Task: estimate the ML-DFT (r2SCAN) result for Au3La2Ca in Cmmm.
Answer: B/G 3.0